Calculated results with some random noise added

At the approximate HSE06 level, a C atom occupying an Al site paired with C at an O site in alpha-Al2O3 in R-3c (remark: C_Al–C_O(+5) may not be converged; the host may rearrange around C_Al–C_O(+4); the host may rearrange around C_Al–C_O(+5); a level of C_Al–C_O may be missing) shows a transition level above valence band (+5/+4) of 1.45 eV. At the approximate HSE06 level, a complex of titanium replacing a silicon atom and a nitrogen vacancy in β-Si3N4 shows an energy of the -2/-3 transition above the valence band top of 5.42 eV.